Approximate values from a learned model for real and hypothetical materials.

[ML-r²SCAN] Cr2 In3 Ir1 Mg3 (space group P-62m): reflectance dip wavelength = 478 nm
[ML-r²SCAN] Al3 Au1 Ca1 (space group Fm-3m): reflectance dip wavelength = 587 nm
[ML-r²SCAN] SiTa4Pt4 (space group R3m): reflectance dip wavelength = 544 nm
[ML-r²SCAN] Mg1 Ti2 (space group P4/mmm): reflectance dip wavelength = 446 nm
[ML-r²SCAN] Hf1 In1 Rh1 Tc1 (space group C2/m): reflectance dip wavelength = 504 nm
[ML-r2SCAN+U] La2 Sr1 Te9 Ti3 (space group P-3m1): reflectance dip wavelength = 529 nm
[ML-r²SCAN] Co6 Sr1 Zr1 (space group P4/mmm): reflectance dip wavelength = 488 nm
[ML-r²SCAN] NbO (niobium monoxide) (space group Pm-3m): reflectance dip wavelength = 466 nm
[ML-r²SCAN] In2 Ir5 Sb1 (space group I4mm): reflectance dip wavelength = 589 nm
[ML-r²SCAN] BaCuIn3 (space group I4mm): reflectance dip wavelength = 491 nm
[ML-r²SCAN] In1 Mg2 (space group P6/mmm): reflectance dip wavelength = 573 nm
[ML-r²SCAN] Ga2 Li1 Pt1 (space group Fm-3m): reflectance dip wavelength = 548 nm
[ML-r²SCAN] In3 Sn1 Zn2 (space group P4/mmm): reflectance dip wavelength = 570 nm
[ML-r²SCAN] CaY4Pt3 (space group I4/mcm): reflectance dip wavelength = 408 nm
[ML-r²SCAN] CaGa2Rh9 (space group P4/mmm): reflectance dip wavelength = 461 nm
[ML-r²SCAN] ScZr2 (space group P6/mmm): reflectance dip wavelength = 647 nm
[ML-r²SCAN] Nb2 Ru3 Zn1 (space group P4/mmm): reflectance dip wavelength = 549 nm
[ML-r²SCAN] Co2 La6 Ni1 (space group P-31m): reflectance dip wavelength = 524 nm
[ML-r2SCAN+rVV10] La4Pt2I (space group R-3m): reflectance dip wavelength = 478 nm
[ML-r²SCAN] Mg1 Mn2 Sc1 (space group C2/c): reflectance dip wavelength = 437 nm
[ML-r²SCAN] Mg4ZrPt15 (space group P4/mmm): reflectance dip wavelength = 682 nm
[ML-r2SCAN+rVV10] Ca2Pd2In (space group C2/c): reflectance dip wavelength = 446 nm
[ML-r²SCAN] As1 Mg1 Sb1 (space group F-43m): reflectance dip wavelength = 490 nm
[ML-r2SCAN+rVV10] Ga1 Se5 Sn4 (space group Immm): reflectance dip wavelength = 483 nm